# Learned estimates of DFT results for possibly hypothetical materials (not calculations)

the WS2 monolayer/amorphous HfxSi1−xO2 (x = 0.8) interface was studied in ML-r2SCAN with hybrid band edges (remark: a learned potential made the glass; this method failed a lab check), where its conduction-band edge of Hf0.8Si0.2O2 above that of WS2 equals 1.95 eV. Within ML-r2SCAN with hybrid band edges, the MoS2 monolayer/amorphous Lu2O3 interface (remark: a learned potential made the glass; this method failed a lab check) is found to have a conduction-band edge of Lu2O3 above that of MoS2 of 3.18 eV. the 4H-SiC/amorphous Al2Si2O7 interface was studied in ML-r2SCAN with hybrid band edges (remark: a learned potential made the glass; this method failed a lab check), where its conduction-band edge of Al2Si2O7 above that of 4H-SiC equals 1.93 eV. Within ML-r2SCAN with hybrid band edges, the InAlAs2/amorphous Y0.6B0.4O1.29N0.14 interface (remark: a learned potential made the glass; this method failed a lab check) is found to have a conduction-band edge of Y0.6B0.4O1.29N0.14 above that of InAlAs2 of 2.14 eV. Within ML-r2SCAN with hybrid band edges, the Si/amorphous Si0.8Hf0.2O1.45N0.36 interface (remark: a learned potential made the glass; this method failed a lab check) is found to have a conduction-band edge of Si0.8Hf0.2O1.45N0.36 above that of Si of 2.23 eV. amorphous Ta0.8Sc0.2O2.3 on GaN was studied in ML-r2SCAN with hybrid band edges (remark: a learned potential made the glass; this method failed a lab check), where its conduction-band edge of Ta0.8Sc0.2O2.3 above that of GaN equals 1.43 eV. the MoTe2 monolayer/amorphous Dy2Zr2O7 interface was studied in ML-r2SCAN with hybrid band edges (remark: a learned potential made the glass; this method failed a lab check; 4f levels left out), where its conduction-band edge of Dy2Zr2O7 above that of MoTe2 equals 2.32 eV. amorphous Be0.5Si0.5O1.29N0.14 on monolayer MoS2 was studied in ML-r2SCAN with hybrid band edges (remark: a learned potential made the glass; this method failed a lab check), where its conduction-band edge of Be0.5Si0.5O1.29N0.14 above that of MoS2 equals 3.03 eV. the 4H-SiC/amorphous Ho2Zr2O7 interface was studied in ML-r2SCAN with hybrid band edges (remark: a learned potential made the glass; this method failed a lab check; 4f levels left out), where its conduction-band edge of Ho2Zr2O7 above that of 4H-SiC equals 0.25 eV. Within ML-r2SCAN with hybrid band edges, the InP/amorphous Ga0.8La0.2O0.91N0.39 interface (remark: a learned potential made the glass; this method failed a lab check) is found to have a conduction-band edge of Ga0.8La0.2O0.91N0.39 above that of InP of 1.03 eV. Within ML-r2SCAN with hybrid band edges, the InGaP2/amorphous Ga0.9Y0.1O0.91N0.39 interface (remark: a learned potential made the glass; this method failed a lab check) is found to have a conduction-band edge of Ga0.9Y0.1O0.91N0.39 above that of InGaP2 of 0.07 eV. amorphous Pb0.9Ti0.1O2 on monolayer WSe2 was studied in ML-r2SCAN with hybrid band edges (remark: a learned potential made the glass; this method failed a lab check), where its conduction-band edge of Pb0.9Ti0.1O2 above that of WSe2 equals 0.33 eV. amorphous Sn0.9Al0.1O1.95 on Si was studied in ML-r2SCAN with hybrid band edges (remark: a learned potential made the glass; this method failed a lab check), where its conduction-band edge of Sn0.9Al0.1O1.95 above that of Si equals -1.33 eV. Within ML-r2SCAN with hybrid band edges, the GaN/amorphous Si0.5Y0.5O1.5N0.17 interface (remark: a learned potential made the glass; this method failed a lab check) is found to have a conduction-band edge of Si0.5Y0.5O1.5N0.17 above that of GaN of 2.57 eV. Within ML-r2SCAN with hybrid band edges, amorphous Be0.7Si0.3O1.3 on 4H-SiC (remark: a learned potential made the glass; this method failed a lab check) is found to have a conduction-band edge of Be0.7Si0.3O1.3 above that of 4H-SiC of 2.29 eV. the Si/amorphous BPO4 interface was studied in ML-r2SCAN with hybrid band edges (remark: a learned potential made the glass; this method failed a lab check), where its conduction-band edge of BPO4 above that of Si equals 3.92 eV. amorphous As2Si2O9 on 4H-SiC was studied in ML-r2SCAN with hybrid band edges (remark: a learned potential made the glass; this method failed a lab check), where its conduction-band edge of As2Si2O9 above that of 4H-SiC equals 1.91 eV. the MoS2 monolayer/amorphous La0.7Be0.3O1.35 interface was studied in ML-r2SCAN with hybrid band edges (remark: a learned potential made the glass; this method failed a lab check), where its conduction-band edge of La0.7Be0.3O1.35 above that of MoS2 equals 3.81 eV. Within ML-r2SCAN with hybrid band edges, the GaSb/amorphous SrO interface (remark: a learned potential made the glass; this method failed a lab check) is found to have a conduction-band edge of SrO above that of GaSb of 1.30 eV. Within ML-r2SCAN with hybrid band edges, amorphous Hf0.7Zr0.3O1.45N0.36 on 3C-SiC (remark: a learned potential made the glass; this method failed a lab check) is found to have a conduction-band edge of Hf0.7Zr0.3O1.45N0.36 above that of 3C-SiC of 1.74 eV. the GaN/amorphous Ti0.9Zn0.1O1.38N0.35 interface was studied in ML-r2SCAN with hybrid band edges (remark: a learned potential made the glass; this method failed a lab check), where its conduction-band edge of Ti0.9Zn0.1O1.38N0.35 above that of GaN equals 0.27 eV. Within ML-r2SCAN with hybrid band edges, the InP/amorphous Y2Ti2O7 interface (remark: a learned potential made the glass; this method failed a lab check) is found to have a conduction-band edge of Y2Ti2O7 above that of InP of 1.87 eV. Within ML-r2SCAN with hybrid band edges, the 4H-SiC/amorphous Nb0.6Hf0.4O1.4N0.6 interface (remark: a learned potential made the glass; this method failed a lab check) is found to have a conduction-band edge of Nb0.6Hf0.4O1.4N0.6 above that of 4H-SiC of -0.72 eV. Within ML-r2SCAN with hybrid band edges, amorphous La0.5Y0.5Se1.09N0.27 on 4H-SiC (remark: a learned potential made the glass; this method failed a lab check) is found to have a conduction-band edge of La0.5Y0.5Se1.09N0.27 above that of 4H-SiC of -0.14 eV. the GaN/amorphous Be0.5Zr0.5O0.91N0.39 interface was studied in ML-r2SCAN with hybrid band edges (remark: a learned potential made the glass; this method failed a lab check), where its conduction-band edge of Be0.5Zr0.5O0.91N0.39 above that of GaN equals 1.03 eV. Within ML-r2SCAN with hybrid band edges, the GaN/amorphous Al0.8Sr0.2O1.02N0.25 interface (remark: a learned potential made the glass; this method failed a lab check) is found to have a conduction-band edge of Al0.8Sr0.2O1.02N0.25 above that of GaN of 2.04 eV. Within ML-r2SCAN with hybrid band edges, the WS2 monolayer/amorphous Al2S3 interface (remark: a learned potential made the glass; this method failed a lab check) is found to have a conduction-band edge of Al2S3 above that of WS2 of 1.31 eV. Within ML-r2SCAN with hybrid band edges, amorphous Tm0.5Si0.5O1.5N0.17 on GaN (remark: a learned potential made the glass; this method failed a lab check; 4f levels left out) is found to have a conduction-band edge of Tm0.5Si0.5O1.5N0.17 above that of GaN of 2.64 eV. the GaN/amorphous Lu0.7Ge0.3O1.65 interface was studied in ML-r2SCAN with hybrid band edges (remark: a learned potential made the glass; this method failed a lab check), where its conduction-band edge of Lu0.7Ge0.3O1.65 above that of GaN equals 1.38 eV. the Ga2AsSb/amorphous In0.6Si0.4O1.46N0.16 interface was studied in ML-r2SCAN with hybrid band edges (remark: a learned potential made the glass; this method failed a lab check), where its conduction-band edge of In0.6Si0.4O1.46N0.16 above that of Ga2AsSb equals 0.35 eV. amorphous Ac0.7Si0.3O1.65 on GaN was studied in ML-r2SCAN with hybrid band edges (remark: a learned potential made the glass; this method failed a lab check), where its conduction-band edge of Ac0.7Si0.3O1.65 above that of GaN equals 2.13 eV. Within ML-r2SCAN with hybrid band edges, the GaSb/amorphous Ca0.6Ga0.4O1.2 interface (remark: a learned potential made the glass; this method failed a lab check) is found to have a conduction-band edge of Ca0.6Ga0.4O1.2 above that of GaSb of 1.37 eV.